Within an ML model of the study of a defect (r2SCAN+rVV10, against HSE06's band edges), interstitial Ag in Ag2ZnGeTe2S2 (C2) (remark: further charges may be stable) is found to have a formation energy of the defect with the Fermi level at mid-gap, under growth conditions that favour it of 0.84 eV.

Within ML-DFT (r2SCAN), Ni2Pt3Cu3 (Immm) is found to have a predicted band gap of 0.00 eV.